ML estimates.

ML-r2SCAN, quasi-harmonic to first order run on YMnCrSn (space group F-43m, #216) finished: average linear CTE at room temperature (r2SCAN) = 17.4 ppm/K
ML-r2SCAN+rVV10 with HSE06 band edges run on P6422 TaSi2(0001) on Pnma CaSnO3(100) (remark: this method failed a lab check) finished: electron Schottky barrier = 0.27 eV
ML-r2SCAN+rVV10 with HSE06 band edges run on monolayer tin disulfide in contact with HfSiS (remark: this method failed a lab check) finished: electron Schottky barrier = 0.25 eV
ML-DFT (r2SCAN) run on BaMg2AuGa (space group I4mm) finished: formation energy = -0.50 eV atom⁻¹
ML-r2SCAN+rVV10 run on Nb4N5 (100) [I4/m] deposited on barium sulfide (100) [Fm-3m] (remark: this method failed a lab check) finished: interface separation energy = 0.88 J/m2
ML-DFT (r2SCAN) run on Ta4Si2Pt3 (space group I4/mmm, #139) finished: B0 = 237 GPa
ML-DFT (r2SCAN) run on V3HgN (space group R-3, #148), (2-1-13) face finished: vacuum work function = 4.14 eV
ML-DFT (r2SCAN) run on CeAlGa3P9 (space group P-43m, #215) finished: mean linear CTE at room temperature = 6.4 ppm/K
ML-DFT (r2SCAN) run on IrPd5 (space group Cmmm, #65), (100) face finished: surface energy = 1.82 J/m2
ML-r2SCAN with hybrid band edges run on film of a-La0.8Al0.2O1.5 on gallium nitride (remark: a learned potential made the glass; this method failed a lab check) finished: CBO (barrier for electrons) = 1.89 eV
ML-DFT (r2SCAN) run on Tc3Pd (space group P63/mmc, #194), (10-10) face finished: vacuum work function = 4.69 eV
ML-HSE06 + SOC run on AlSb0.875As0.125/Al0.1875In0.8125As heterojunction (substrate: InAs0.625P0.375(001)) (remark: this method failed a lab check) finished: valence band step from In0.8125Al0.1875As to AlAs0.125Sb0.875 = 0.33 eV
ML-DFT (r2SCAN) run on amorphous B59Pt41 oxide (remark: a learned potential made the glass) finished: dielectric constant κ (static) = 7.50
ML-r2SCAN with HSE06 band edges run on ordered CdSn0.5Ge0.5P2 (space group I-4, #82), substitutional In on the Cd site (remark: further charges may be stable) finished: (0/1−) defect level above the top of the valence band = 1.61 eV
ML-r2SCAN+rVV10 run on Y2NiSn (space group R-3m) finished: estimated Eg = 0.00 eV
ML-r2SCAN and r2SCAN+rVV10 run on Sb8Rh2Se11O6 (space group R-3m, #166) finished: electronic part of the relative permittivity (εel) = 11.8
ML-DFT (r2SCAN) run on ordered Ba0.5Ca0.5RhSi (space group P4mm, #99) finished: formation energy = -0.84 eV atom⁻¹
ML-DFT (r2SCAN) run on CsBa4F10 (space group I4/mmm, #139) finished: formation energy = -3.71 eV atom⁻¹
ML-r2SCAN with HSE06 band edges run on Ca3AlN3 (space group P21/c, #14), substitutional Be on the Al site, at the defect's most favorable μ limit (remark: further charges may be stable) finished: defect formation energy at mid-gap = 0.84 eV
ML-r2SCAN+rVV10 run on glassy La2O3-TiO2-MgO-Y2O3 (23.6 mol% TiO2, 18.9 mol% MgO and 8.7 mol% Y2O3, balance La2O3) (remark: a learned potential made the glass) finished: modulus of elasticity in tension = 90 GPa
ML-DFT (r2SCAN) run on ordered LaW0.5Mo0.5SbO6 (space group P21, #4) (remark: without LO-TO splitting) finished: highest Γ-point phonon frequency = 943 cm-1
ML-DFT (r2SCAN) run on YMgSn (space group I4/mmm, #139) finished: intraband plasma frequency = 2.97 eV
ML-DFT (r2SCAN) run on Tb(SO3)F (space group P21/m, #11) finished: formation energy = -2.81 eV atom⁻¹
ML-DFT (r2SCAN) run on Li6BiSb (space group R-3m, #166) finished: shear elastic modulus = 25.6 GPa
ML-r2SCAN+rVV10 run on ruthenium (10-10) [P63/mmc] deposited on NdMg2 (111) [Fd-3m] (remark: this method failed a lab check) finished: interface separation energy = 3.63 J/m2
ML-r2SCAN with HSE06 band edges run on Cu8GeS6 (space group Pna21, #33), S-on-Ge antisite, at the defect's most favorable μ limit (remark: further charges may be stable) finished: defect formation energy at mid-gap = 2.20 eV
ML-DFT (r2SCAN) run on KBiGeO4 (space group C2, #5) finished: hole effective mass = 3.6 m₀
ML-DFT (r2SCAN) run on Y2MgNi3Ge4 (space group P-4m2) finished: intraband plasma frequency = 4.47 eV
ML-r2SCAN with HSE06's shift run on glassy Te52Ge28As10Se10 (remark: a learned potential made the glass; this method failed a lab check) finished: estimated E_Tauc = 0.66 eV
ML-r2SCAN with HSE06 band edges run on CdS2 (space group Pa-3, #205), substitutional As on the S site, at the defect's most favorable μ limit (remark: further charges may be stable) finished: defect formation energy at mid-gap = 1.11 eV
ML-r2SCAN+U run on Co2Hf2O7 (space group P21/c, #14) finished: hole effective mass = 5.2 m₀
ML-r2SCAN+U run on CrGeO3 (space group P-1, #2) finished: electron effective mass = 1.50 m₀